At the ML-r²SCAN level, CuB2P5 (space group I-42m) shows an electronic permittivity of 13.4.